Machine-learning estimates, not calculations

With ML-estimated r²SCAN+rVV10, we obtain for Ca(111) on RuO2(110) (rutile structure) (remark: this method has passed no lab check, and failed one on pairs that react) a reversible work per unit area to separate the interface into two free surfaces of 4 J m⁻².

With ML-estimated r²SCAN+rVV10, we obtain for a NbN(100) [Fm-3m]/TaAs2(20-1) [C2/m] stack a work per unit area to separate the interface into two free surfaces of 1.57 J m⁻².

With ML-estimated r²SCAN+rVV10, we obtain for I41md NbP(103) on P6/mmm YGa2(0001) a work per unit area to separate the interface into two free surfaces of 2.87 J m⁻².

Calculations on a Mo5Ge3(110) [I4/mcm]/Pd(110) [Fm-3m] stack with ML-estimated r²SCAN+rVV10 yield a work per unit area to separate the interface into two free surfaces of 4.06 J m⁻².